Predictions of a model fitted to DFT for materials that may not exist (not simulated directly).

## NaTiAsO5 (Pnma)
ML-DFT-HSE06 results
electronic part of the relative permittivity (εel): 3.31

## Y4As2PS (P2/m), (10-1) surface
ML-DFT-r2SCAN results
electron work function: 3.13 eV

## Ge3P4 (R-3m), (0001) surface
ML-RPBE results
*OOH adsorption energy ΔE from RPBE: 4.21 eV

## tetragonal Zr3Si (110)/tetragonal InGaP2 (100) [zincblende (110)] contact
ML-r2SCAN+rVV10 with HSE06 band edges results
remark: this method failed a lab check
Schottky barrier height for electrons: 0.90 eV

## MgSrZn2S4 (I-42m), (110) surface
ML-r2SCAN+rVV10 results
surface energy: 0.66 J/m²

## bilayer of AgTe2Br
ML-r2SCAN+rVV10 results
remark: this method failed a lab check
separation work: 0.343 J/m²

## LuTaO4 (C2/c), vacancy on the Lu sublattice, under the most favorable growth conditions for the defect
ML-r2SCAN with HSE06 band edges results
remark: further charges may be stable
defect formation enthalpy with the Fermi energy at midgap: 1.67 eV

## SiTe2SeS (P-42m)
ML-r2SCAN+rVV10 results
bulk elastic modulus: 15.4 GPa

## germanium-selenium-sulfur glass (41 at.% Ge, 49 at.% Se and 10 at.% S)
ML-DFT-r2SCAN results
remark: a learned potential made the glass
static k value: 14.2

## Ir (001) bonded to MoSi2 (001) (molybdenum disilicide structure)
ML-r2SCAN+rVV10 results
remark: this method failed a lab check
work of interfacial separation per unit area: 5.54 J/m²

## KPd2Cu3 (P6/mmm)
ML-DFT-r2SCAN results
unscreened plasma frequency: 4.71 eV

## delafossite PtCoO2 (01-12)/orthorhombic AlGaN2 (100) [wurtzite (11-20)] contact
ML-r2SCAN+rVV10 with HSE06 band edges results
remark: this method failed a lab check
Schottky barrier height for electrons: 2.17 eV

## interface of InP with MgS on a (001) InP substrate
ML-HSE06+SOC results
remark: this method failed a lab check
conduction band lineup (MgS measured from InP): 0.97 eV

## NaBeAsO4 (I-4)
ML-DFT-r2SCAN results
conduction-band effective mass: 0.55 m₀

## NdMgSi2 (I41/amd)
ML-DFT-r2SCAN results
plasma energy ħω_p (r2SCAN): 3.11 eV

## SrAl (1 1 0) (Pm-3m)
ML-RPBE results
RPBE ΔE_ads(*H): -0.45 eV

## Rh(001) on BP(110) (zinc blende structure)
ML-r2SCAN+rVV10 with HSE06 band edges results
Schottky barrier height for electrons: 1.52 eV

## CsRbSi2Te4 (P1)
ML-r2SCAN and PBEsol+U results
static dielectric constant κ: 8.1

## Li4Co3CrO8 (R-3m)
ML-r2SCAN+U results
mh: 6.1 m₀

## interface of AlAs with AlGaAs (Al fraction 0.5625) on a (001) ZnS0.1875Se0.8125 substrate
ML-HSE06+SOC results
remark: this method failed a lab check
conduction band lineup (Al0.5625Ga0.4375As measured from AlAs): 0.26 eV

## Cu2GeS3 (Cmc21), Cu migration by the interstitial mechanism, charge: 1, path: the easiest
ML-r2SCAN on a learned potential's paths results
Em: 0.10 eV

## BaBeXeI4Br2 (R32)
ML-r2SCAN+rVV10 results
isotope-pure κph at room temperature, averaged over directions (BTE, r2SCAN): 0.251 W/mK

## Sc5Pb3/Si (110) interface, with Pd segregated at the interface
ML-DFT-r2SCAN results
specific interface energy γi: -0.35 J/m²

## amorphous Si92Sb8 oxide
ML-r2SCAN+rVV10 results
remark: a learned potential made the glass
formation energy: -2.85 eV per atom